These notes report only estimates from a machine-learned model of what the named methods would give, not calculations or measurements. Some random noise has been added.

Based on ML-estimated HSE06, the defect-pair binding energy for the nearest-neighbour pair of Sn at a site normally held by W and an adsorbed Ru atom in monolayer WSe<sub>2</sub> (remark: all defects neutral) is estimated at 3.2 eV.
Turning to Cr<sub>i</sub>–Sn<sub>Ge</sub> in diamond-cubic germanium, the ML-estimated HSE06 binding energy of the complex (positive if bound) for neutral pair from neutral constituents amounts to 0.5 eV.
ML-estimated HSE06 predicts the binding energy (positive if they attract) (between neutral defects) for the H<sub>i</sub>-S<sub>Ge</sub> associate in zinc blende Si<sub>0.5</sub>Ge<sub>0.5</sub> (atomically ordered alloy) to be 2.4 eV.
This section concerns the H–Ru complex (H_i–Ru_i) in GaSb, whose E_bind (neutral pair from neutral constituents, positive means attraction) in ML-estimated HSE06 is 1.8 eV.
ML-estimated r2SCAN puts the relaxed interfacial work of separation for Cu(111) on Zr-terminated ZrB<sub>2</sub>(0001) (aluminium diboride structure) with 3.3 atoms of B per square nanometre where the two meet (remark: not checked against measurements) at 3.6 J/m^2.
Here the binding energy E$_b$ (neutral pair from neutral constituents, > 0 is attractive) for Bi on As's site next to interstitial B in cubic BAs (F-43m) is given by ML-estimated HSE06 as -0.21 eV.
The binding energy (positive if they attract) (between neutral defects) for a pair made of a substitutional sodium impurity at the indium site and a substitutional zirconium impurity at the indium site in ZB InP, according to ML-estimated HSE06, is 1.8 eV.
Applied to a Cr(Si)-Pd(i) pair in zinc-blende Si0.5Ge0.5 (ordered alloy), ML-estimated HSE06 gives the binding energy E_b for neutral defects (> 0 is attractive) as 1.78 eV.
Property: E_bind for neutral pair from neutral constituents (positive if bound); system: F replacing Se paired with P replacing W in 2H-Se₂W (P6₃/mmc, No. 194); ML-estimated HSE06 value: 2.20 eV.
The value we adopt for the ML-estimated r²SCAN+rVV10 relaxed work of separation (cost per unit area of detaching the film, with the impurity on the more favourable face) of Mo(110)/Sr-terminated SrHfO<sub>3</sub>(101) (orthorhombic perovskite structure) with an amount of B equivalent to 0.33 ML between film and substrate (remark: this method failed a lab check: a work of adhesion's change between two substrates) is about 1.9 J/m^2.
